Estimates, from a fitted model

# ML-estimated band gap [eV]
CsYMn0.15Cd0.85Se3 | 2.28
Tl0.08Li1.92ZnSnS4 | 2.76
Mg3Si2SnAs6 | 1.63
CrH2O4 | 2.55
KGdBe3HgTe6 | 1.51
KFe5Se8 | 0.60
SrSeS3 | 2.29
I-43m Lu3Bi5O12 | 2.91
GeIn2Ag2O6 | 2.49
P42/nmc K6MgO4 | 3.25
Li4PbSe3 | 1.85
P21/c K2Cr7H5O14 | 2.86
Gd2TmFe2BrO7 | 1.95
Ca0.79Sn0.21Se | 1.94
TlSr1.75Ca0.25O7H7 | 3.78
Pr3Cd2P6 | 0.99